In place of calculations or measurements, all entries below give a machine-learned model's estimate of what the named method would yield. Some random noise has been added.

The predicted pair stabilization energy (energy saved by combining two neutral defects into a neutral complex) for C on the O sublattice and the In_Ti substitutional defect on neighbouring sites in tetragonal SrTiO3, using estimated HSE06, is about -0.33 eV.
Property: relaxed separation energy per unit area; system: CuAl2-type Ta2B(101) coated with Au(001), with 8.4 atoms/nm² of O at the boundary (remark: this method has passed no lab check, and failed one on pairs that react); estimated r2SCAN+rVV10 value: 0.8 J/m2.
We report the estimated HSE06 pair stabilization energy (energy saved by combining two neutral defects into a neutral complex) for an extra N atom between lattice sites as a nearest neighbour of a single Al interstitial in SiGe, ordered as zinc blende (the real alloy is random) as 2.9 eV.
Result for an interface holding a sheet density of 5.7e14 B atoms per cm² between Al3Sc(111) and TiSi(001) (FeB structure) (remark: not checked against measurements), estimated r2SCAN level, work of separation (relaxed, with the impurity staying on whichever surface gives the lower energy): about 2.4 J/m2.
Applied to Sn occupying one Si site at the Si(001) face beneath a layer of amorphous Ta0.7La0.3O2.2 (remark: an idealized interface; a learned potential made the glass), estimated r2SCAN gives the segregation energy (energy change on moving the dopant from inside the semiconductor to its most stable interface site) as 0.49 eV.
Our estimated HSE06 estimate of the stepwise interstitial binding energy for a dopant-vacancy complex of composition N3V in silicon after capturing Sc at an interstitial site (remark: all defects neutral) is 3.35 eV.
Estimated HSE06 | zinc-blende ZnS with the Cu interstitial sitting right next to F at an interstitial site | complex binding energy (sum of the two neutral formation energies minus that of the neutral pair) | about 3.0 eV
Next is CuAu(101) on Zr-ended ZrB2(0001) (aluminium diboride structure) with C at a dose of 7.7e14 cm^-2 trapped beneath the film (remark: this method has passed no lab check, and failed one on pairs that react), where estimated r2SCAN+rVV10 puts the impurity-modified work of separation at about 2.6 J/m2.
For the amorphous Tm0.9Zn0.1O1.45/Ge(001) interface with substitutional Bi on the Ge site (remark: an idealized interface; a learned potential made the glass), the segregation energy per dopant atom expected from estimated r2SCAN is -0.8 eV.
The estimated HSE06 neutral-pair binding energy (positive when the pair is more stable than its separate neutral parts) for polar orthorhombic HfO2 containing the Ni_Hf substitutional defect and the W-on-Hf substitution as nearest neighbours is about 1.48 eV.
Entry for an extra vanadium atom between lattice sites at the interface that Ge(001) forms with CaSi (CrB type) (remark: an idealized interface): estimated r2SCAN segregation energy (negative when the best interface site is more stable than a site inside the semiconductor) = about -2.7 eV.
Result for the 1NN complex of the Cl_i defect with the Ag_i defect in silicon, estimated HSE06 level, binding energy (drop in energy from two distant neutral defects to one neutral pair): 0.83 eV.
Property: neutral complex binding energy; system: the first-neighbour pair formed by an extra Hf atom between lattice sites and the Li_Si substitutional defect in SiGe, ordered as zinc blende (the real alloy is random); estimated HSE06 value: about 2.8 eV.
We consider the Sn(100)/TaN(10-10) (tungsten carbide structure) junction incorporating Cl at an areal density of 13.2 nm^-2 (remark: not checked against measurements), for which the estimated r2SCAN relaxed work of adhesion is about 0.55 J/m2.
For Al on the Si sublattice at the interface of Si(110) with an overlayer of Ni3B (relaxed from COD 8102955) (remark: an idealized interface), estimated r2SCAN gives the minimum segregation energy (interface minus semiconductor interior, at the most favourable site) as -1.3 eV.
